ML estimates for materials that may not exist.

Task: estimate the ML-r²SCAN+U result for CaMnTl4O8 (I4mm).
Answer: universal anisotropic index 0.86

Q: What does ML-r²SCAN give for Au3 Ca4 Ir3 Pt3 (C2/m)?
A: The universal anisotropic index is 0.83.

Q: What does ML-r²SCAN give for LaMn2Pt3 (P6/mmm)?
A: The universal anisotropic index is 0.122.

Q: What does ML-r²SCAN give for La4 Mg1 Y1 (P4/mmm)?
A: The universal anisotropic index is 1.64.

Task: estimate the ML-r²SCAN result for Ce1 Fe1 N2 (I-42d).
Answer: universal anisotropic index 0.51

Q: What does ML-r²SCAN give for Au6 Cu1 Mo2 Nb1 W8 (P1)?
A: The universal anisotropic index is 0.69.

Q: What does ML-r²SCAN give for Cu2 Sc5 Zn1 (I4/mcm)?
A: The universal anisotropic index is 1.36.

Task: estimate the ML-r²SCAN result for Bi1 Ir1 O6 Pd1 (P-31c).
Answer: universal anisotropic index 0.86

Q: What does ML-r²SCAN+U give for Sr2ZrNb4MoO16 (P212121)?
A: The universal anisotropic index is 0.44.

Q: What does ML-r²SCAN+rVV10 give for Na1 O8 Po1 S2 (C2/m)?
A: The universal anisotropic index is 2.05.

Task: estimate the ML-r²SCAN result for Au2 Ta1 (Cmcm).
Answer: universal anisotropic index 0.83

Task: estimate the ML-r²SCAN result for Fe1 Ge1 Ir2 (I4/mmm).
Answer: universal anisotropic index 0.96

Q: What does ML-r²SCAN give for Ca1 Cu5 Si2 (Immm)?
A: The universal anisotropic index is 0.93.

Task: estimate the ML-r²SCAN result for La4 O8 Si1 (Pnma).
Answer: universal anisotropic index 0.34

Task: estimate the ML-r²SCAN result for Co1 Os3 Si4 (R3).
Answer: universal anisotropic index 0.117

Q: What does ML-r²SCAN give for BaTi3Nb4O17 (Cmcm)?
A: The universal anisotropic index is 0.84.

Task: estimate the ML-r²SCAN result for Hf1 Mg1 O6 Y2 (P1).
Answer: universal anisotropic index 0.188

Q: What does ML-r²SCAN give for YGaRhSi2 (I-4m2)?
A: The universal anisotropic index is 0.158.

Task: estimate the ML-r²SCAN result for Ag5 Ca4 La1 (P4/mmm).
Answer: universal anisotropic index 0.150

Task: estimate the ML-r²SCAN+U result for As6 Cr2 Ni1 O24 Sb3 (P1).
Answer: universal anisotropic index 0.70

Task: estimate the ML-r²SCAN result for Ta6IrAl2 (P42/mnm).
Answer: universal anisotropic index 0.172

Q: What does ML-r²SCAN+rVV10 give for GeF4 (Cmmm)?
A: The universal anisotropic index is 6.7.

Task: estimate the ML-r²SCAN result for Ga1 Ti4 Zn5 (P4/mmm).
Answer: universal anisotropic index 1.32

Task: estimate the ML-r²SCAN result for Pd4 Pt1 Sb1 Zn2 (R-3m).
Answer: universal anisotropic index 6.3

Q: What does ML-r²SCAN give for Co3 Ni1 Zr2 (R-3m)?
A: The universal anisotropic index is 0.38.

Q: What does ML-r²SCAN+rVV10 give for Ca2 Cd2 Mg1 Se5 (I-4m2)?
A: The universal anisotropic index is 2.03.

Q: What does ML-r²SCAN give for Ge1 Zn2 (Cmcm)?
A: The universal anisotropic index is 1.63.

Task: estimate the ML-r²SCAN result for wakefieldite (YVO4).
Answer: universal anisotropic index 2.72

Task: estimate the ML-r²SCAN result for Ca3 Pt2 Sn9 (P-1).
Answer: universal anisotropic index 0.87

Task: estimate the ML-r²SCAN+rVV10 result for Sr4CrBi7Te16 (Pma2).
Answer: universal anisotropic index 0.67

Task: estimate the ML-r²SCAN result for Al3 Ca1 Ga1 O7 (Cmme).
Answer: universal anisotropic index 0.77

Q: What does ML-r²SCAN give for Ni4Bi3S5 (R3)?
A: The universal anisotropic index is 0.214.